Surrogate-model predictions

crystal, symmetry, case, method, remark, result
cadmium telluride, -, H–Fe defect pair (Hᵢ–Fe_Cd), ML-estimated HSE06, -, binding energy of the complex (positive means attraction) for Fe_Cd⁰ + Hᵢ⁻ → (Fe_Cd-Hᵢ)⁻ 0.28 eV
rutile GeO2, P42/mnm, N on O's site next to interstitial K, ML-predicted HSE06, -, binding energy of the complex (positive means attraction) for N_O³⁺ + Kᵢ⁺ → (N_O-Kᵢ)⁴⁺ -0.62 eV
alpha-quartz silica, -, Si–Ba defect pair (Siᵢ–Ba_Si), ML-HSE06, shallow levels aren't counted, E_c − ε(2+/+) 6.65 eV
zinc-blende SiGe, F-43m, "Co on Si's site next to P on Si's site, an ordered alloy", ML-HSE06, -, binding energy of the complex (positive means attraction) for neutral pair from neutral constituents 1.04 eV
MgO, Fm-3m, "He migration by the interstitial mechanism, rock-salt, charge +2", estimated r2SCAN, -, migration barrier 1.2 eV
IGZO, #10, "Mn–Hf defect pair (MnGa–HfIn), an ordered alloy", estimated HSE06, -, binding energy of the complex (positive means attraction) for Hf_In⁺ + Mn_Ga⁰ → (Hf_In-Mn_Ga)⁺ 0.15 eV
rhombohedral LaAlO3, R-3c, vacancy of O next to interstitial K, ML-estimated HSE06, -, binding energy of the complex (positive means attraction) for Fermi energy at the valence band edge 0 eV
baddeleyite (zirconia), -, Mg–Li defect pair (MgZr–LiZr), ML-estimated HSE06, shallow levels aren't counted, ε(0/−) − E_v 1.06 eV
wurtzite ZnO, P63mc, Ca on Zn's site next to interstitial Li, surrogate HSE06, -, binding energy of the complex (positive means attraction) for Ca_Zn⁰ + Liᵢ⁺ → (Ca_Zn-Liᵢ)⁺ 0.06 eV
fluorite-type nickel disilicide, -, In–vacancy pair moving on the Si sublattice, ML-r2SCAN, -, migration barrier 2.05 eV
indium phosphide, -, O–vacancy defect pair (Oᵢ–v_In), ML-HSE06, -, binding energy of the complex (positive means attraction) for v_In³⁻ + Oᵢ⁰ → (v_In-Oᵢ)³⁻ 0.22 eV
HZO, #7, "N–Ag defect pair (NO–AgZr), an ordered alloy", ML-predicted HSE06, -, binding energy of the complex (positive means attraction) for Ag_Zr³⁻ + N_O⁺ → (Ag_Zr-N_O)²⁻ 1.22 eV
germanium, -, "I hopping between interstitial positions, charge state +1", surrogate r2SCAN, -, migration barrier 1.65 eV
aluminum nitride, -, W–Ti defect pair (WAl–TiAl), ML-estimated HSE06, -, binding energy of the complex (positive means attraction) for Fermi energy at mid-gap -0.36 eV
gallium phosphide, -, N–Mn defect pair (NP–MnGa), surrogate HSE06, -, binding energy of the complex (positive means attraction) for neutral pair from neutral constituents 0.37 eV
tetragonal strontium titanate, -, Ga–Ag defect pair (GaSr–AgTi), surrogate HSE06, -, binding energy of the complex (positive means attraction) for neutral pair from neutral constituents 3.01 eV
2H-molybdenum disulfide, #194, N–O defect pair (Nᵢ–O_S), surrogate HSE06, -, binding energy of the complex (positive means attraction) for Fermi energy at the valence band edge 0.61 eV
β-silicon nitride, -, "Se hopping between interstitial positions, charge state -2", ML-estimated r2SCAN, -, migration barrier 0.33 eV
hexagonal lanthanum oxide, #164, F–Be defect pair (Fᵢ–Beᵢ), surrogate HSE06, -, binding energy of the complex (positive means attraction) for Beᵢ⁰ + Fᵢ⁻ → (Beᵢ-Fᵢ)⁻ 0.27 eV
wurtzite GaN, P63mc, Mn on Ga's site next to interstitial Ni, ML-predicted HSE06, -, binding energy of the complex (positive means attraction) for Mn_Ga⁺ + Niᵢ⁺ → (Mn_Ga-Niᵢ)²⁺ 0.57 eV
h-boron nitride, #194, N–As defect pair (NB–AsB), ML-predicted HSE06, shallow levels aren't counted, E_c − ε(−/2−) 0.2 eV
HfSiO4, I41/amd, Sr on Hf's site next to Y on Hf's site, estimated HSE06, -, binding energy of the complex (positive means attraction) for Sr_Hf⁺ + Y_Hf⁰ → (Sr_Hf-Y_Hf)⁺ 0.26 eV
zinc-blende ZnS, -, Na–N defect pair (NaZn–NS), surrogate HSE06, -, binding energy of the complex (positive means attraction) for Fermi energy at mid-gap -0.24 eV
Si2N2O, Cmc21, interstitial F next to interstitial Li, ML-HSE06, -, binding energy of the complex (positive means attraction) for neutral pair from neutral constituents 6.07 eV